## AgF₆NiRb (F4̄3m), evaluated at temperature T = 300 K
ML-r²SCAN+U results
Γ_4ph as a percentage of Γ_total for heat-carrying phonons: 21.1

## SSe₂Sr₃ (P3̄m1)
ML-r²SCAN+rVV10 results
estimated hydrostatic deformation potential of the lowest direct gap (dE/d ln V): 1.77 eV

## BaMn₂Si₂ (I4/mmm)
ML-r2SCAN meta-GGA results
reflectivity at the bottom of the spectral dip: 40.4 %

## Ge₂O₁₃W₃ (P31m)
ML-r²SCAN+U, of the electrons alone, at long wavelengths results
birefringence Δn: 0.109

## Cr₃GaTa₂ (R3̄m)
ML-r2SCAN meta-GGA results
Im(ε) at 633 nm: 31.5

## ordered Ge₃Sb₁.₅As₀.₅P₆Au₃ (Cmc2₁), evaluated at temperature T = 300 K
ML-r2SCAN meta-GGA results
median heat-carrier speed: 1.43 km/s

## Te2V2O11 (Pnnm)
ML-r2SCAN meta-GGA results
tensile modulus: 124 GPa

## Al₃CaNi (Imm2)
ML-r2SCAN meta-GGA results
absorptive part of the interband relative permittivity at 3 eV: 14.7

## C(0001) [P6₃/mmc] on top of ZnTe(100) [F4̄3m], coincidence cell 2
ML-r²SCAN+rVV10 results
interface dipole Δ: -0.55 eV

## AgBa₂MgSe₅ (Cmc2₁)
ML-r²SCAN+rVV10 results
theoretical density: 5.38 g/cm^3

## Pd₉YZn₂ (P4/mmm)
ML-r2SCAN meta-GGA results
absorptive part of the interband relative permittivity at 3 eV: 13.0

## BaLiLuO₃ (Cmcm)
ML-r²SCAN with spin–orbit coupling results
spin splitting of the conduction band: 0.0 meV